Surrogate-model predictions

ML-estimated HSE run on HfO2 in Pca21, beryllium–zirconium defect pair (Be_Hf–Zr_Hf) finished: pairing energy for Be_Hf (q = -1) + Zr_Hf (q = 0) ⇌ (Be_Hf-Zr_Hf) (q = -1) (isolated defects minus complex) = 0.09 eV
ML-predicted HSE run on wurtzite AlN, magnesium–iron defect pair (Mg_Al–Fe_i) finished: pairing energy for neutral pair from neutral constituents (isolated defects minus complex) = 3.68 eV
ML-HSE run on monoclinic ZrO2 in P21/c, F on O's site next to Si on O's site finished: pairing energy for neutral pair from neutral constituents (isolated defects minus complex) = 2.26 eV
estimated HSE run on wurtzite GaN, iron–potassium defect pair (Fe_Ga–K_Ga) finished: pairing energy for E_F at midgap (isolated defects minus complex) = 0.19 eV
ML-estimated HSE run on diamond cubic Si, cobalt–hydrogen defect pair (Co_i–H_i) finished: pairing energy for E_F at the CBM (isolated defects minus complex) = 1.21 eV
ML-HSE run on HfZrO4 in Pc, calcium–titanium defect pair (Ca_Zr–Ti_Hf), ordered mixed crystal finished: pairing energy for Ca_Zr (q = -2) + Ti_Hf (q = -2) ⇌ (Ca_Zr-Ti_Hf) (q = -4) (isolated defects minus complex) = -0.54 eV
ML-estimated HSE run on alpha-quartz SiO2, beryllium–lithium defect pair (Be_i–Li_i) finished: pairing energy for Be_i (q = +2) + Li_i (q = +1) ⇌ (Be_i-Li_i) (q = +3) (isolated defects minus complex) = -1.65 eV
ML-estimated HSE run on α-Al2O3, manganese–vacancy defect pair (Mn_Al–V_O) finished: pairing energy for E_F at the CBM (isolated defects minus complex) = 0.97 eV
ML-predicted HSE run on 4H-SiC, boron–sodium defect pair (B_C–Na_Si) finished: pairing energy for B_C (q = 0) + Na_Si (q = 0) ⇌ (B_C-Na_Si) (q = 0) (isolated defects minus complex) = 1.94 eV
estimated HSE run on beta-Ga2O3 in C2/m, In on Ga's site next to interstitial Ni finished: pairing energy for In_Ga (q = 0) + Ni_i (q = 0) ⇌ (In_Ga-Ni_i) (q = 0) (isolated defects minus complex) = 0.13 eV
surrogate HSE run on zinc blende SiGe, aluminum–antimony defect pair (Al_Si–Sb_Si), ordered mixed crystal finished: pairing energy for Al_Si (q = -1) + Sb_Si (q = +1) ⇌ (Al_Si-Sb_Si) (q = 0) (isolated defects minus complex) = 0.27 eV